Surrogate-model predictions

ML-HSE06 gives W on Hf's site next to interstitial Fe in HfO2 [Pca21] (remark: shallow levels aren't counted) a charge transition level (-3/-4) below the conduction band minimum of 0.72 eV. ML-HSE06 gives the Ni_B-Sr_B pair in zinc-blende BN (remark: shallow levels aren't counted) a 0/-1 level below the conduction band minimum of 3.76 eV. ML-predicted HSE06 predicts that nitrogen on the silicon site paired with a cobalt interstitial in 4H-SiC [P63mc] (remark: shallow levels aren't counted) has a transition level below conduction band (0/-1) of 0.24 eV. estimated HSE06 predicts that a nearest-neighbor pair of substitutional Ti on the C sublattice and Te replacing a C atom in diamond (remark: shallow levels aren't counted) has a CBM-referenced depth of ε(+2/+1) of 3.49 eV. estimated HSE06 predicts that Li replacing a Mg atom next to substitutional Re on the Mg sublattice in rock-salt MgO (remark: shallow levels aren't counted) has a charge transition level (+2/+1) below the conduction band minimum of 4.02 eV. ML-HSE06 predicts that the Mn_i defect directly beside substitutional La on the Zr site in baddeleyite (ZrO2) (remark: shallow levels aren't counted) has a depth of the +1/0 level below the CBM of 2.31 eV. ML-HSE06 gives interstitial N next to interstitial Si in silicon (remark: shallow levels aren't counted) a transition level below conduction band (+1/-1) of 0.05 eV. ML-predicted HSE06 gives O at an interstitial site in the first coordination shell of the Ta-on-Ga substitution in β-Ga2O3 (remark: shallow levels aren't counted) a distance of the +2/0 level below the conduction band of 2.15 eV. ML-predicted HSE06 predicts that the nearest-neighbour configuration of the Mo_Ca substitutional defect and Y at a site normally held by Ca in fluorite CaF2 (remark: shallow levels aren't counted) has a depth of the 0/-1 level below the CBM of 0.96 eV. surrogate HSE06 gives Br on O's site next to S on O's site in α-quartz SiO2 (remark: shallow levels aren't counted) a charge transition level (+2/+1) below the conduction band minimum of 6.91 eV. ML-estimated HSE06 gives a complex of Al on the In sublattice and C substituting for In at nearest-neighbour separation in bixbyite In2O3 [Ia-3] (remark: shallow levels aren't counted) a E_C − ε(+2/+1) of 1.91 eV. ML-HSE06 gives a single Ga atom replacing As directly beside Mo substituting for Ga in zinc-blende GaAs (remark: shallow levels aren't counted) a E_C − ε(+1/0) of 1.15 eV.